Rough figures, taken from calculations and perturbed at random.

Method: approximate HSE06; property: energy for Ge-site substitution in the Si₀.₇₅Ge₀.₂₅ interior with respect to the main interfacial site; structure: carbon substituted for germanium or silicon at the interface of Si₀.₇₅Ge₀.₂₅ grown on Si(001) (1.69×10¹⁴ cm⁻²) (remark: the alloy is an ordered stand-in); value: about 0.06 eV.
With approximate HSE06+SOC, the conduction band step from In₀.₁₂₅Ga₀.₈₇₅As₀.₂₅Sb₀.₇₅ to GaSb for the interface of In₀.₁₂₅Ga₀.₈₇₅As₀.₂₅Sb₀.₇₅ with GaSb grown on GaSb(001) is 0.2 eV.
For reference, the approximate HSE06 migration barrier height along [0 0 1] for v_O-mediated Cl_O diffusion in α-quartz GeO₂ (1+ charge state) is 3.43 eV.
Applied to a solid solution of oxygen in silver at a temperature of 850 K, approximate r2SCAN gives the Gibbs free energy of grain boundary segregation as about -0.12 eV.
Evaluating the monovacancy formation energy for v_Ru-mediated Si_Ru diffusion in hcp Ru with approximate r2SCAN gives about 3.1 eV.
Entry for P21 Te2O5(001) on F-43m CdS(110): approximate r2SCAN+rVV10 with HSE06 band edges valence band step from CdS to Te₂O₅ = -2.10 eV.
Modelling Ge on Y's site next to Zr on Y's site in cubic Y2O3 (Ia-3) with approximate PBE0, one finds that the (−/0) CTL above the VBM is about 5.3 eV.
For a system consisting of a Σ9(221) molybdenum bicrystal with sulfur occupying grain-boundary interstice 2, the approximate r2SCAN (Ansatz, on a learned potential's structure, mesh ang: 32) E_seg per defect is about -2.63 eV.
Approximate HSE06 predicts the metastable (−/0) CTL below the CBM for La on Zr's site next to Sc on Zr's site in monoclinic ZrO2 (P21/c) (remark: the host may rearrange around La_Zr–Sc_Zr(0)) to be 3.92 eV.
Based on approximate r2SCAN, the three-dimensional migration energy for v_Rh-mediated Cr_Rh diffusion in fcc Rh is estimated at about 1.88 eV.
For a system consisting of the Sn-for-Si substitution at plane 3, site 1 (4-fold coordinated by Si) in a-Ti₀.₅₀Si₀.₅₀-on-Si contact sample 3, the approximate r2SCAN (VASP, relaxed, force limit: 0.02, k points: 4, spin orbit: False) segregation energy ΔE_seg vs. bulk is 0.29 eV.
